| Formula | Symmetry | System | Functional | Result |
|---|---|---|---|---|
| Li2MgSiTe4 | Pc | neutral Li vacancy, Li-rich | ML-DFT-r2SCAN | defect formation energy (no ionic relaxation) 2.77 eV |
| bcc Ta (110) covered by C15 LuIr₂ (100), lattice match 2 | - | - | ML-r2SCAN+rVV10 | shortest interatomic distance across the interface 2.57 angstrom |
| Mg3Au2Zn4 | C2/m | - | ML-DFT-r2SCAN | root mean square (RMS) electron velocity on the Fermi surface 10.7 ×10⁵ m/s |
| NbSnBr6 | P2/c | - | ML-r2SCAN+rVV10 shifted to the HSE06 gap | coefficient of direct absorption for 589 nm light 4.6 per μm |